Output of a DFT surrogate for known or invented materials (not calculations):

When Ta0.76Y0.24O2.26 glass is calculated with ML-r2SCAN+rVV10 (remark: a learned potential made the glass), the Young's modulus is 95 GPa.

When ThH2Se (Pmmn, #59) is calculated with ML-r2SCAN and r2SCAN+rVV10, the high-frequency dielectric constant is 8.7.

When the (312) face of Sb6WSn (Pm-3, #200) is calculated with ML-DFT (r2SCAN), the work function is 4.43 eV.

We ran ML-r2SCAN with HSE06 band edges on a zinc substitutional on germanium (ZnGe) in ordered Ge0.125Si0.875 (P-43m, #215) (at the chemical potential limit most favorable to the defect) (remark: further charges may be stable) and found that its E_form (EF at midgap) is 1.81 eV.

We ran ML-r2SCAN+rVV10 with HSE06 band edges on RuAl(110)/GaN(11−20) and found that its Schottky barrier to the conduction band is 1.32 eV.

When the PbTiO3/Ba0.5Sr0.5HfO3 heterojunction, (001) orientation, at the in-plane lattice constant of KTaO3 is calculated with an ML model of a dielectric-dependent hybrid + SOC (remark: this method failed a lab check), the conduction band offset ΔEc (positive if lower in the first layer) is 2.16 eV.

We ran ML-DFT (r2SCAN) on pentlandite-type Co8RhS8 and found that its electron-phonon resistivity at 300 K is 34.1 μΩ-cm.

We ran ML-DFT (r2SCAN) on BaAg2Ge2 (I4/mmm, #139) (remark: without LO-TO splitting) and found that its highest Γ-point phonon frequency is 194 cm-1.

When the (01-12) face of Al8P6Te3 (P3m1, #156) is calculated with ML-DFT (r2SCAN), the ionization potential is 5.30 eV.

We ran ML-DFT (r2SCAN) on Ca2Ni2BN2 (Ia-3) and found that its rigidity modulus is 59 GPa.

When ordered ZnSe0.875S0.125 (P2, #3) is calculated with ML-DFT (r2SCAN), the high-frequency dielectric constant is 6.30.

We ran ML-r2SCAN+rVV10 on La0.81Sr0.19O1.41 glass (remark: a learned potential made the glass) and found that its Young's modulus is 68 GPa.